Estimated by a model fitted to DFT

Formula & Symmetry & System & Functional & Remark & Result \\
\hline
HfO2 & Pca21 & Br migration by the vacancy mechanism, polar orthorhombic, on O's site, paired with a vacancy of O, charge +3 & ML-estimated r²SCAN & - & migration barrier 1.72 eV \\
c-Si & - & interstitial beryllium paired with interstitial vanadium & ML-HSE & shallow levels aren't counted & transition level above valence band (+2/+1) 0.09 eV \\